Estimated by a model fitted to DFT

## P3121 AlAsO4(01-12) on R-3c GaF3(01-12)
ML-predicted r2SCAN+rVV10 results
work of separation: 1.33 J/m^2

## Pm-3m Ti3InN(100) on F-43m AlAs(110)
ML-predicted r2SCAN+rVV10 results
remark: this method failed a lab check: work of separation
work of separation: 1.99 J/m^2

## P-3m1 TiSe2(0001) on Pnma Rb2ZnCl4(001)
ML-predicted r2SCAN+rVV10 results
remark: this method failed a lab check: work of separation
work of separation: 0.21 J/m^2

## Fm-3m SrSe(100) on I4/mcm KN3(001)
ML-predicted r2SCAN+rVV10 results
work of separation: 0.42 J/m^2